Approximate values: calculated results with some random noise added.

As for N migration by the vacancy mechanism in SiO2 (P3221, α-quartz, on O's site, paired with a vacancy of O, charge +1) (remark: r2SCAN's barrier changed by -0.33 eV from the smaller supercell to the larger, so it may not be converged in the cell's size; In r2SCAN a form with the empty site further from the guest, or the host further rearranged, lies up to 1.1 eV below the lowest compact form; The r2SCAN search in 72 sites also met a path whose top is at only about 3.4 eV), the highest solute-jump saddle-point energy Esp with approximate HSE06 comes out at 4.5 eV.
For Hf migration by the vacancy mechanism in Ga2O3 (C2/m, β-phase, on Ga's site, paired with a vacancy of Ga, charge -2) (remark: r2SCAN's barrier changed by -0.35 eV from the smaller supercell to the larger, so it may not be converged in the cell's size), approximate HSE06 gives the highest solute-jump saddle-point energy Esp as 2.18 eV.
Estimated highest solute-jump saddle-point energy Esp for P migration by the vacancy mechanism in BN (P63/mmc, hexagonal, on N's site, paired with a vacancy of N, charge +1) (approximate r2SCAN): about 4.9 eV.
For the highest solute-jump saddle-point energy Esp of Pd migration by the vacancy mechanism in Cu (Fm-3m, fcc, on Cu's site, paired with a vacancy of Cu), approximate r2SCAN yields 0.9 eV.
The value we adopt for the approximate HSE06 highest solute-jump saddle-point energy Esp of diffusion of the B_C-v_C complex in carbon (C) (Fd3̄m, diamond-cubic, q=-1, unpaired electrons: 2) is about 1.37 eV.
Estimated highest solute-jump saddle-point energy Esp for diffusion of the Te_As-v_As complex in aluminium arsenide (AlAs) (F4̄3m, zinc-blende, q=+2) (remark: The guest and the vacancy have formal charges of one sign, so they may repel, and be kept together only by the definition) (approximate HSE06): 1.89 eV.
This section concerns vanadium migration by the vacancy mechanism in Cu (Fm-3m, fcc, on Cu's site, paired with a vacancy of Cu), whose highest solute-jump saddle-point energy Esp in approximate r2SCAN is 0.15 eV.
When diffusion of the La_Al-v_Al complex in aluminum(III) oxide (Al₂O₃) (R3̄c, corundum, q=-3) (remark: The lowest form has the vacancy as far from the guest as the definition allows, so they may repel, and be kept together only by the definition) is treated with approximate HSE06, the highest solute-jump saddle-point energy Esp is about 2.1 eV.
We report the approximate r2SCAN highest solute-jump saddle-point energy Esp for Co migration by the vacancy mechanism in Ta (Im-3m, bcc, on Ta's site, paired with a vacancy of Ta) as about 2.0 eV.
The highest solute-jump saddle-point energy Esp that approximate HSE06 assigns to Ti migration by the vacancy mechanism in Sc2O3 (Ia-3, bixbyite, on Sc's site, paired with a vacancy of Sc, charge -2) is about 2.9 eV.
Within approximate r2SCAN, the highest solute-jump saddle-point energy Esp for Cl migration by the vacancy mechanism in BeO (P63mc, wurtzite, on O's site, paired with a vacancy of O, charge +1) (remark: At the highest saddle the closed shell isn't the lowest electronic state) comes to about 4.77 eV.
The highest solute-jump saddle-point energy Esp for N migration by the vacancy mechanism in Y2O3 (Ia-3, bixbyite, on O's site, paired with a vacancy of O, charge -1) (remark: At the highest saddle the closed shell isn't the lowest electronic state), according to approximate r2SCAN, is about 2.06 eV.
The value we adopt for the approximate r2SCAN highest solute-jump saddle-point energy Esp of diffusion of the Nb_Ta-v_Ta complex in tantalum(IV) carbide (TaC) (Fm3̄m, rock-salt) is 5.0 eV.
